These calculated values have been blurred a little, so none is exact

crystal, system, method, association energy (positive = bound) for As_Si• + vanadium_Si′ → (As_Si-vanadium_Si)× [eV]
4H-SiC, pair made of substitutional vanadium on the Si site and substitutional As on the Si site, approximate HSE06, 0.8